Predictions of a model fitted to DFT

Compound	Space group	Theory	Conduction-electron spin splitting [meV]
KBi(SO4)2	R-3, #148	ML-r2SCAN+SOC	0.0